Estimates for ideal, clean interfaces

| Crystal | Functional | Remark | Result |
|---|---|---|---|
| dicalcium germanide (001) on a potassium iodide (100) substrate | ML-estimated r2SCAN+rVV10 | - | work of separation (WoS) 0.37 J/m2 |
| TmNiSb (100) on a tetragonal germanium dioxide (100) substrate | ML-estimated r2SCAN+rVV10 | - | work of separation (WoS) 1.57 J/m2 |
| sodium oxide (110) on an indium monosulfide (010) substrate | ML-estimated r2SCAN+rVV10 | - | work of separation (WoS) 1.06 J/m2 |
| CaAg (001) on a tetragonal molybdenum dioxide (100) substrate | ML-estimated r2SCAN+rVV10 | - | work of separation (WoS) 1.84 J/m2 |
| Y2BiO2 (001) on a strontium metaantimonate (10-12) substrate | ML-estimated r2SCAN+rVV10 | this method failed a lab check: work of separation | work of separation (WoS) 3.44 J/m2 |
| titanium (10-10) on a TiRu (110) substrate | ML-estimated r2SCAN+rVV10 | - | work of separation (WoS) 4.56 J/m2 |
| Fm-3m NbN(100) on Pa-3 MgSe2(100) | ML-estimated r2SCAN+rVV10 | this method failed a lab check: work of separation | work of separation (WoS) 1.01 J/m2 |
| Fm-3m TaN(100) on Fd-3m Y2Ti2O7(100) | ML-estimated r2SCAN+rVV10 | this method failed a lab check: work of separation | work of separation (WoS) 1.72 J/m2 |
| barium hydride chloride (001) on a titanium trisulfide (001) substrate | ML-estimated r2SCAN+rVV10 | - | work of separation (WoS) 0.3 J/m2 |
| LuRh2 (111) on a tungsten carbide (10-11) substrate | ML-estimated r2SCAN+rVV10 | - | work of separation (WoS) 4.54 J/m2 |
| Nb5Te4 (110) on a trigonal germanium dioxide (10-11) substrate | ML-estimated r2SCAN+rVV10 | this method failed a lab check: work of separation | work of separation (WoS) 0.96 J/m2 |
| tin (101) on an antimony (01-15) substrate | ML-estimated r2SCAN+rVV10 | - | work of separation (WoS) 0.82 J/m2 |
| hafnium (0001) on a LuMg (100) substrate | ML-estimated r2SCAN+rVV10 | - | work of separation (WoS) 2.91 J/m2 |
| titanium (10-10) on a hexagonal cobalt (0001) substrate | ML-estimated r2SCAN+rVV10 | - | work of separation (WoS) 4.85 J/m2 |
| lithium (111) on an erbium oxyselenide (0001) substrate | ML-estimated r2SCAN+rVV10 | this method failed a lab check: work of separation | work of separation (WoS) 1.32 J/m2 |
| molybdenum phosphide (0001) on a copper indium sulfide (101) substrate | ML-estimated r2SCAN+rVV10 | this method failed a lab check: work of separation | work of separation (WoS) 3.25 J/m2 |
| Nb3B2 (110) on a silica (101) (I-42d) substrate | ML-estimated r2SCAN+rVV10 | this method failed a lab check: work of separation | work of separation (WoS) 2.87 J/m2 |
| silver oxide (100) on an yttrium platinum antimonide (110) substrate | ML-estimated r2SCAN+rVV10 | - | work of separation (WoS) 2.89 J/m2 |
| molybdenum monocarbide (10−10)/copper (001) interface | ML-estimated r2SCAN+rVV10 | this method has passed no lab check, and failed one on pairs that react | interfacial cleavage energy 3.77 J/m2 |
| Nb(110) on TaSi2(11−21) (C40 structure) | ML-estimated r2SCAN+rVV10 | this method has passed no lab check, and failed one on pairs that react | interfacial cleavage energy 4.17 J/m2 |
| ditungsten carbide (111) on a niobium arsenide (101) substrate | ML-estimated r2SCAN+rVV10 | - | work of separation (WoS) 3.63 J/m2 |
| P63/mmc Ti3AlC2(0001) on Pnma Ir2Si(001) | ML-estimated r2SCAN+rVV10 | - | work of separation (WoS) 5.31 J/m2 |
| Ba2BiSbO6 (01-12) on a zinc chloride (010) substrate | ML-estimated r2SCAN+rVV10 | - | work of separation (WoS) 1.37 J/m2 |
| titanium nitride (100) on a LaRu2 (111) substrate | ML-estimated r2SCAN+rVV10 | - | work of separation (WoS) 1.64 J/m2 |
| niobium diantimonide (10-1) on a molybdenum diselenide (0001) substrate | ML-estimated r2SCAN+rVV10 | this method failed a lab check: work of separation | work of separation (WoS) 0.32 J/m2 |
| NbGa3 (112) on a Sr2Sn (001) substrate | ML-estimated r2SCAN+rVV10 | this method failed a lab check: work of separation | work of separation (WoS) 1.59 J/m2 |
| YIr2 (110) on a CaZnF4 (001) substrate | ML-estimated r2SCAN+rVV10 | this method failed a lab check: work of separation | work of separation (WoS) 2.12 J/m2 |
| calcium magnesium nitride (10-11) on a Ba2ZrS4 (001) substrate | ML-estimated r2SCAN+rVV10 | - | work of separation (WoS) 0.55 J/m2 |
| nickel arsenide (10-11) on a lanthanum dihydride (111) substrate | ML-estimated r2SCAN+rVV10 | - | work of separation (WoS) 2.28 J/m2 |
| Nb2AlC (10-10) on a LiPd (10-10) substrate | ML-estimated r2SCAN+rVV10 | - | work of separation (WoS) 2.56 J/m2 |
| CdZnTe2 (112) [zincblende (110)] on a tetraindium tritelluride (010) substrate | ML-estimated r2SCAN+rVV10 | - | work of separation (WoS) 0.3 J/m2 |
| magnesium scandium sulfide (100) on a Si3Ge (110) [diamond structure (100)] substrate | ML-estimated r2SCAN+rVV10 | - | work of separation (WoS) 1.45 J/m2 |